Q: What does ML-r²SCAN give for Cu$_2$SiS$_3$ (Cmc2$_1$, orthorhombic)?
A: The max. longitudinal piezo voltage constant g is 14 mV m/N.

Task: estimate the ML-r²SCAN result for CeAuPb (P6$_3$/mmc, hexagonal).
Answer: ratio of bulk modulus to shear modulus 2.14